# ML estimates for materials that may not exist

Formula  Symmetry  Functional  Predicted band gap [eV]
SrSO₃  P2₁/m  ML-hybrid DFT (HSE06)  5.9
Na₃CuB₃O₇  P-1  ML-hybrid DFT (HSE06)  4.3
La₆Sb₂Te₃Cs  C2/m  ML-hybrid DFT (HSE06)  0.0
H2Ge2O3  P1  ML-hybrid DFT (HSE06)  5.4
Hg₃As₄O₈  P2₁/c  ML-DD-r²SCANH with spin-orbit coupling  4.1
Ti2NbRh5  Pnnm  ML-hybrid DFT (HSE06)  0.0
BaZnGe  P-6m2  ML-hybrid DFT (HSE06)  0.0
K₃LuBCO₆  Pnnm  ML-hybrid DFT (HSE06)  4.3
CoF₂  C2/m  ML-hybrid DFT (HSE06)  4.9
InBS6  Fm-3m  ML-hybrid DFT (HSE06)  1.7
La₂ZnCN₄  I-4  ML-hybrid DFT (HSE06)  3.0
Mg₆Al₇O₁₆F  I-42d  ML-hybrid DFT (HSE06)  6.3